Machine-learning estimates for possibly hypothetical materials.

With ML-r2SCAN, we obtain for CrNiAl12 (space group Amm2) a Drude plasma frequency of 3.3 eV. With ML-r2SCAN, we obtain for ScTiCu (space group P4/nmm) a Drude plasma frequency of 3.1 eV. With ML-r2SCAN, we obtain for Ba13SrCa3Zn (space group P-1) a Drude plasma frequency of 1.1 eV. With ML-r2SCAN+rVV10, we obtain for K2UZr2Se6 (space group C2/m) a Drude plasma frequency of 1.5 eV. With ML-r2SCAN, we obtain for Y2SnAsPdRh (space group C2/m) a Drude plasma frequency of 2.8 eV. Calculations on Y3TiPt6Rh2 (space group C2) with ML-r2SCAN yield a Drude plasma frequency of 2.9 eV. With ML-r2SCAN, we obtain for CaCuAs2 (space group P4/nmm) a Drude plasma frequency of 5.2 eV. Calculations on Mg2PdCuPt2 (space group P4/mmm) with ML-r2SCAN yield a Drude plasma frequency of 5.9 eV. Calculations on TiCoFeRh (space group F-43m) with ML-r2SCAN yield a Drude plasma frequency of 4.0 eV. With ML-r2SCAN, we obtain for Mg5Zn2Ga4Fe5 (space group I4/mmm) a Drude plasma frequency of 3.5 eV. Calculations on YHfV3Re3Si4As4 (space group I4mm) with ML-r2SCAN yield a Drude plasma frequency of 2.6 eV. With ML-r2SCAN, we obtain for W3Mg2N (space group P4132) a Drude plasma frequency of 2.2 eV. Calculations on ordered Zr0.5Ti0.5 (space group Pmc21) with ML-r2SCAN yield a Drude plasma frequency of 2.3 eV. With ML-r2SCAN, we obtain for Hf3NiGa3 (space group C2/m) a Drude plasma frequency of 2.8 eV. With ML-r2SCAN, we obtain for Mo2IrPdRh4Se16 (space group R-3m) a Drude plasma frequency of 1.7 eV. Calculations on Hf7Rh4Pt (space group Cm) with ML-r2SCAN yield a Drude plasma frequency of 2.9 eV. With ML-r2SCAN, we obtain for Y4Ir3Ag (space group R-3m) a Drude plasma frequency of 4.6 eV. With ML-r2SCAN+rVV10, we obtain for Ba9Sn10Bi10Sb (space group P1) a Drude plasma frequency of 1.8 eV. Calculations on SbTePt6O3 (space group C2/m) with ML-r2SCAN yield an intraband plasma energy at the r2SCAN level of 2.9 eV. With ML-r2SCAN, we obtain for Ba2Sn3Sb (space group Fmmm) a Drude plasma frequency of 3.4 eV. Calculations on Sr4La4Zn2Co2Pt (space group C2/m) with ML-r2SCAN yield a Drude plasma frequency of 1.8 eV. Calculations on Pd7SnAs5 (space group Cm) with ML-r2SCAN+rVV10 yield a Drude plasma frequency of 3.2 eV. With ML-r2SCAN, we obtain for Y3Cu4Si4 (space group Pmmn) a Drude plasma frequency of 3.0 eV. Calculations on YCoPdGe2 (space group I-4m2) with ML-r2SCAN yield a Drude plasma frequency of 3.5 eV.